Surrogate-model predictions

When the Te_O–Ge_Al pair in θ-Al₂O₃ is calculated with estimated DFT-HSE06 (remark: shallow levels aren't counted), the charge-state transition level (−/+) referenced to the VBM is 5.03 eV.
When As on N's site next to Re on Ga's site in wurtzite GaN (P63mc) is calculated with surrogate DFT-HSE06 (remark: shallow levels aren't counted), the charge-state transition level (0/+) referenced to the VBM is 2.51 eV.
We ran surrogate DFT-HSE06 on N on O's site next to interstitial N in monoclinic HfO2 (P21/c) (remark: shallow levels aren't counted) and found that its charge-state transition level (2−/0) referenced to the VBM is 3.35 eV.
When Sr on La's site next to interstitial Ni in rhombohedral LaAlO3 (R-3c) is calculated with ML-estimated DFT-HSE06 (remark: shallow levels aren't counted), the charge-state transition level (−/0) referenced to the VBM is 3.7 eV.
When the Ca_Ga–B_Ga pair in monoclinic Ga₂O₃ is calculated with estimated DFT-HSE06 (remark: shallow levels aren't counted), the charge-state transition level (0/+) referenced to the VBM is 0.66 eV.
We ran ML-DFT-HSE06 on the Hᵢ–Fᵢ pair in zinc-blende AlAs (F4̄3m) (remark: shallow levels aren't counted) and found that its charge-state transition level (2−/0) referenced to the VBM is 1.72 eV.
When the Oᵢ–Mn_Mo pair in molybdenite (MoS₂) (P6₃/mmc) is calculated with ML-predicted DFT-HSE06 (remark: shallow levels aren't counted), the charge-state transition level (−/0) referenced to the VBM is 0.92 eV.
We ran estimated DFT-HSE06 on the Si_Sn–C_Sn pair in rutile SnO₂ (remark: shallow levels aren't counted) and found that its charge-state transition level (+/2+) referenced to the VBM is 0.4 eV.
We ran estimated DFT-HSE06 on interstitial Fe next to interstitial O in diamond cubic Si (Fd-3m) (remark: shallow levels aren't counted) and found that its charge-state transition level (0/+) referenced to the VBM is 0.75 eV.
When Ga on Ge's site next to Zn on Ge's site in diamond-cubic Ge (Fd-3m) is calculated with estimated DFT-HSE06 (remark: shallow levels aren't counted), the charge-state transition level (2−/−) referenced to the VBM is 0.27 eV.
When Ga on Si's site next to P on O's site in α-quartz SiO2 (P3221) is calculated with surrogate DFT-HSE06 (remark: shallow levels aren't counted), the charge-state transition level (0/+) referenced to the VBM is 2.69 eV.
We ran ML-estimated DFT-HSE06 on the Vac_Si–As_Hf pair in hafnon (HfSiO₄) (remark: shallow levels aren't counted) and found that its charge-state transition level (7−/5−) referenced to the VBM is 6.71 eV.